Machine-learned estimates follow: all values approximate what the named method would give, and none is a calculation or measurement. Some random noise has been added.

If you need the dopant segregation energy for the Zn_Si substitutional defect at the interface of PtSn2 (relaxed from COD 1539835) on Si(001) (remark: an idealized interface), ML-r2SCAN gives -2.2 eV.
For interstitial Sc at the Si(001) face beneath a layer of NiZn (remark: an idealized interface), ML-r2SCAN gives the segregation energy (final minus initial energy as the dopant leaves the semiconductor interior for the best interface site) as -2.8 eV.
We report the ML-r2SCAN segregation energy (best interface site versus semiconductor bulk, negative values favour pile-up) for an interstitial Cr atom at the interface that Ge(111) forms with Ni2Si (remark: an idealized interface) as -2.5 eV.
For Se at a site normally held by Si at the interface of YGe on SiGe(001) (remark: an idealized interface), the energy of segregation (dopant at the optimal interface site minus dopant in the semiconductor) at the ML-r2SCAN level of theory is -2.80 eV.
In ML-r2SCAN, the energy of segregation (dopant at the optimal interface site minus dopant in the semiconductor) associated with an extra F atom between lattice sites at the buried interface of Os-covered Ge(001) (remark: an idealized interface) is -0.9 eV.
Question: For Nb at an interstitial site sitting between the Re (hcp) film and the Si(110) surface (remark: an idealized interface), what is the segregation energy (final minus initial energy as the dopant leaves the semiconductor interior for the best interface site) in ML-r2SCAN? Answer: about -2.3 eV.
The entry for Zr at an interstitial site located at the Si(111)/TaNi2 boundary (remark: an idealized interface) records the ML-r2SCAN interface segregation energy (lowest-energy interface site minus semiconductor bulk site) as -1.8 eV.
Evaluating the segregation energy (dopant energy at the best interface site minus that inside the semiconductor) for one Au atom in an interstitial position at the interface of SiGe(001) with an overlayer of TaRh3 (remark: an idealized interface) with ML-r2SCAN gives about -1.5 eV.
Within the ML-r2SCAN approximation, the interface segregation energy (lowest-energy interface site minus semiconductor bulk site) for a single Na interstitial located at the SiGe(110)/Ta (bcc) boundary (remark: an idealized interface) takes the value -1.4 eV.
For the solute segregation energy (energy with the dopant at its preferred interface site less that with it in the semiconductor) of substitutional Be on the Si site at the interface that Si(001) forms with ScPd2Ga (remark: an idealized interface), ML-r2SCAN yields -1.5 eV.
The ML-r2SCAN segregation energy (dopant energy at the best interface site minus that inside the semiconductor) for interstitial Zn at the buried interface of Zn (hcp)-covered SiGe(110) (remark: an idealized interface) is -1.95 eV.
Entry for a single H interstitial at the junction of Gd3Si5 and Ge(110) (remark: an idealized interface): ML-r2SCAN segregation energy (best interface site versus semiconductor bulk, negative values favour pile-up) = -2.1 eV.
